crystalline CdTi on amorphous ZrO2 was studied in ML-r²SCAN (remark: a learned potential made the glass), where its unrelaxed work of separation equals 3.1 J/m².
As2 Ge2 Se14 W7 (P31m, no. 157) was studied in ML-r²SCAN, where its electronic permittivity by r2SCAN equals 12.
1L WSSe (Se side down) contacted by Hf(10-10) was studied in ML-r2SCAN+rVV10, where its unrelaxed work of separation equals 1.5 J/m².
Within ML-r2SCAN+rVV10 with HSE06 band edges, Fd-3m LaRh2(100) on P63/mmc GaSe(0001) (remark: this method failed a lab check) is found to have an electron barrier of 0.7 eV.
NaY4AgAt6S (Cm) was studied in ML-r2SCAN+rVV10, where its energy of formation equals -1.3 eV/atom.
Within ML-G0W0 with spin-orbit coupling, ordered Zn₀.₇₅Hg₀.₂₅Te₀.₇₅Se₀.₂₅ (I-42m, no. 121) is found to have a predicted band gap of 1.5 eV.
The (1 0 0) face of La-Mg-Zn-Pt compound La₃Mg₇Zn₂Pt₂ (C2/m, no. 12) was studied in ML-r²SCAN, where its work function equals 3.2 eV.
a (10-10)-oriented B1 Co1 O2 surface (P6₃/mmc, no. 194) (from the bulk band edges) was studied in ML-r²SCAN, where its ionization energy equals 5.2 eV.
Bᵢ in B1 Nb1 O4 (C2/c, no. 15) was studied in ML-r2SCAN with HSE06 band edges (remark: further charges may be stable), where its transition level above valence band (+1/0) equals 3.8 eV.
Within ML-r2SCAN+rVV10, non-crystalline CaSiLaON (19.8 at.% Ca, 17.7 at.% Si, 4.6 at.% La, 49.2 at.% O and 8.7 at.% N) (remark: a learned potential made the glass) is found to have a density of 3.4 g/cm³.
Within ML-r²SCAN, a dilute Y solute in Ni (Fm-3m) is found to have a heat of solution from its element of 0.7 eV.
Within an ML model of a dielectric-dependent hybrid + spin-orbit coupling, the interface of BaSn₀.₅Ge₀.₅O₃ with LaScO₃ grown on Sr₀.₅Pb₀.₅Hf₀.₅Sn₀.₅O₃(001) (remark: this method failed a lab check) is found to have a hole barrier from the first layer into the second of -0.2 eV.
N_O in Gd₂Al₄O₉ (gadolinium aluminum oxide) (Pbam, no. 55) was studied in ML-r2SCAN with HSE06 band edges (remark: further charges may be stable), where its transition level above valence band (0/-1) equals 2.2 eV.
Within ML-r²SCAN, Y₂MgZrN (yttrium magnesium zirconium nitride) (P4/mmm, no. 123) is found to have a shear modulus of 63 GPa.
MgAg₂Si (magnesium silver silicide) (Fm-3m, no. 225) was studied in ML-r²SCAN, where its bulk modulus equals 92 GPa.
Within ML-r²SCAN, Bi6 Cl6 Mo1 O9 (Pc, no. 7) is found to have a bulk modulus of 45 GPa.
InAs0.3125P0.6875/Hg0.1875Mg0.8125S on InP(001) was studied in ML-HSE06 + spin-orbit coupling (remark: this method failed a lab check), where its hole barrier from the first layer into the second equals 1.4 eV.
TlAcSeS (R3m) was studied in ML-r2SCAN+rVV10, where its mean electron mass equals 1.0 m_e.
Interstitial Cd in Ag3Sn2Ge3P6 (I-43m) (in the growth that favours it most) was studied in ML-r2SCAN with HSE06 band edges (remark: further charges may be stable), where its formation energy with Fermi level in mid gap equals 2.7 eV.
Within ML-r2SCAN+U and HSE06, MgTi₃O₇ (magnesium titanium oxide) (R-3, no. 148) is found to have a static permittivity of 32.
V_Cu in Cd1 Cu1 Li1 Se4 Si1 (P4₂/mmc, no. 131) was studied in ML-r2SCAN with HSE06 band edges (remark: further charges may be stable), where its transition level above valence band (0/-1) equals 0.2 eV.
The (10-10) surface of Pt4Sb3As (P-6m2) was studied in ML-r2SCAN+rVV10, where its work function equals 4.8 eV.
Within ML-r²SCAN, As3 Cu12 Ge1 Sn2 (P3, no. 143) is found to have a bulk modulus of 107 GPa.
Within ML-HSE, the (101) surface of YMnAsO (P4/nmm) (from the bulk band edges) is found to have an ionization energy of 4.0 eV.
Cs₃InAs₂ (cesium indium arsenide) (Ibam, no. 72) was studied in ML-r2SCAN+rVV10, where its hole mass equals 1.3 m_e.
Within ML-r²SCAN, a (1 1 -1)-oriented As2 Bi1 Ga4 In6 Sb7 surface (P1, no. 1) is found to have a surface energy of 0.5 J/m2.
Cu₃Ti₂Si (copper titanium silicide) (C2/c, no. 15) was studied in ML-r²SCAN, where its energy of formation equals -0.3 eV/atom.
HfTiNiSnIr2 (P31m) was studied in ML-r²SCAN, where its predicted band gap equals 0.0 eV.
Within ML-r²SCAN, Ba1 Nb1 O6 Sr1 Zr1 (F-43m, no. 216) is found to have an energy of formation of -3.3 eV/atom.
a Pt₃Co electrode on amorphous SiO₂ was studied in ML-r²SCAN (remark: a learned potential made the glass), where its unrelaxed work of separation equals 0.5 J/m².
N_Te in Ag2 Si1 Te4 Zn1 (I-4, no. 82) was studied in ML-DD-RSH-CAM (remark: further charges may be stable), where its transition level above valence band (0/-1) equals 0.0 eV.
the Mg-Al compound MgAl₂ (I4/mmm, no. 139) was studied in ML-r²SCAN, where its energy of formation equals 0.0 eV/atom.